Neural-network predictions for possibly hypothetical materials

Formula & Functional & Remark & Young's modulus [GPa] \\
\hline
amorphous Si$_{21.7}$B$_{5.8}$P$_{4.4}$La$_2$O$_{66.1}$ & ML-r2SCAN+rVV10 & a learned potential made the glass & 53 \\
amorphous Si$_{32.6}$Al$_{5.4}$Y$_{3.8}$O$_{16.3}$N$_{41.9}$ & ML-r2SCAN+rVV10 & a learned potential made the glass & 194 \\